ML-r2SCAN with HSE06 band edges predicts that an IrGe/AlGaN2(10-10) Schottky contact (remark: this method failed a lab check) has a Schottky barrier height for electrons of 1.95 eV.

ML-r2SCAN with HSE06 band edges gives a TiZn2/GaN(10-10) Schottky contact (remark: this method failed a lab check) a Schottky barrier height for electrons of 0.61 eV.

ML-r2SCAN with HSE06 band edges predicts that a RhTe2/ZnO(000-1) Schottky contact (remark: this method failed a lab check) has a Schottky barrier height for electrons of 1.72 eV.

ML-r2SCAN with HSE06 band edges gives a Ti2Ga/H-terminated diamond(100) Schottky contact (remark: this method failed a lab check) a Schottky barrier height for electrons of 4.91 eV.

ML-r2SCAN with HSE06 band edges gives Er3Si5 on O-terminated diamond(001) (remark: this method failed a lab check; 4f levels left out) a Schottky barrier height for electrons of 3.12 eV.

ML-r2SCAN with HSE06 band edges predicts that HfOs on GaN(000-1) (remark: this method failed a lab check) has a Schottky barrier height for electrons of 1.13 eV.

ML-r2SCAN with HSE06 band edges predicts that a WNi4/Ge(110) Schottky contact (remark: this method failed a lab check) has a Schottky barrier height for electrons of 0.58 eV.

ML-r2SCAN with HSE06 band edges predicts that a Fe3Ga/Si(100) Schottky contact (remark: this method failed a lab check) has a Schottky barrier height for electrons of 0.48 eV.

ML-r2SCAN with HSE06 band edges predicts that a HfAl3/SiGe(100) Schottky contact (remark: this method failed a lab check) has a Schottky barrier height for electrons of 0.49 eV.

ML-r2SCAN with HSE06 band edges predicts that V3Rh on Si(001), with segregated Ga (remark: this method failed a lab check) has a Schottky barrier height for electrons of 0.57 eV.

ML-r2SCAN with HSE06 band edges predicts that a MgLa/c-BN(001) Schottky contact (remark: this method failed a lab check) has a Schottky barrier height for electrons of 3.43 eV.

ML-r2SCAN with HSE06 band edges gives a PdTe2/4H-SiC(000-1) Schottky contact (remark: this method failed a lab check) a Schottky barrier height for electrons of 1.53 eV.

ML-r2SCAN with HSE06 band edges gives a NbCr2/AlGaSb2(001) Schottky contact (remark: this method failed a lab check) a Schottky barrier height for electrons of 0.52 eV.

ML-r2SCAN with HSE06 band edges gives a Pt7Cu/GaAs(100) Schottky contact (remark: this method failed a lab check) a Schottky barrier height for electrons of 0.70 eV.

ML-r2SCAN with HSE06 band edges gives MgCu2 on Si(111) (remark: this method failed a lab check) a Schottky barrier height for electrons of 0.51 eV.

ML-r2SCAN with HSE06 band edges gives a HfW2/β-Ga2O3(001) Schottky contact (remark: this method failed a lab check) a Schottky barrier height for electrons of 0.05 eV.

ML-r2SCAN with HSE06 band edges predicts that a PdSb/InGaAs2(001) Schottky contact (remark: this method failed a lab check) has a Schottky barrier height for electrons of 0.03 eV.

ML-r2SCAN with HSE06 band edges predicts that Ta2Co on InAlP2(110) (remark: this method failed a lab check) has a Schottky barrier height for electrons of 0.99 eV.

ML-r2SCAN with HSE06 band edges predicts that Ti2N on ZnO(0001) (remark: this method failed a lab check) has a Schottky barrier height for electrons of -0.42 eV.

ML-r2SCAN with HSE06 band edges predicts that a HfMo2/Si(111) Schottky contact (remark: this method failed a lab check) has a Schottky barrier height for electrons of 0.33 eV.

ML-r2SCAN with HSE06 band edges predicts that a ZrGa/Ge(111) Schottky contact (remark: this method failed a lab check) has a Schottky barrier height for electrons of 0.50 eV.

ML-r2SCAN with HSE06 band edges predicts that a PdCu3/GaN(0001) Schottky contact (remark: this method failed a lab check) has a Schottky barrier height for electrons of 1.26 eV.

ML-r2SCAN with HSE06 band edges gives a Ni3Sb/InP(100) Schottky contact (remark: this method failed a lab check) a Schottky barrier height for electrons of 0.36 eV.

ML-r2SCAN with HSE06 band edges predicts that a GdSi/Ge(100) Schottky contact (remark: this method failed a lab check; 4f levels left out) has a Schottky barrier height for electrons of 0.34 eV.

ML-r2SCAN with HSE06 band edges predicts that an Au2Ga/Ge(110) Schottky contact (remark: this method failed a lab check) has a Schottky barrier height for electrons of 0.70 eV.

ML-r2SCAN with HSE06 band edges predicts that a TaN/AlGaN2(0001) Schottky contact (remark: this method failed a lab check) has a Schottky barrier height for electrons of 1.38 eV.

ML-r2SCAN with HSE06 band edges gives a Hf/AlGaN2(000-1) Schottky contact (remark: this method failed a lab check) a Schottky barrier height for electrons of 1.00 eV.

ML-r2SCAN with HSE06 band edges gives PdSn3 on AlGaN2(10-10) (remark: this method failed a lab check) a Schottky barrier height for electrons of 1.96 eV.

ML-r2SCAN with HSE06 band edges predicts that Hf2Au on GaAs(110) (remark: this method failed a lab check) has a Schottky barrier height for electrons of 0.43 eV.

ML-r2SCAN with HSE06 band edges predicts that a TiIr3/Si(111) Schottky contact, with P segregation (remark: this method failed a lab check) has a Schottky barrier height for electrons of 0.59 eV.

ML-r2SCAN with HSE06 band edges gives a ScCu/AlN(0001) Schottky contact (remark: this method failed a lab check) a Schottky barrier height for electrons of 2.96 eV.

ML-r2SCAN with HSE06 band edges gives a Nb4N5/AlN(0001) Schottky contact (remark: this method failed a lab check) a Schottky barrier height for electrons of 2.92 eV.